Properties predicted by machine learning for known or invented materials:

## YbNi₄O₈ in P2₁/c
ML-r2SCAN+U results
predicted band-gap energy (incl. SOC): 0.18 eV

## KSrP in Pnma
ML-r2SCAN+rVV10 results
predicted band-gap energy (incl. SOC): 1.88 eV

## Hf₆MnPd₅ in Immm
ML-r2SCAN meta-GGA results
predicted band-gap energy (incl. SOC): 0.00 eV

## TiNbInBiSe₄ in R-3m
ML-r2SCAN meta-GGA results
predicted band-gap energy (incl. SOC): 0.00 eV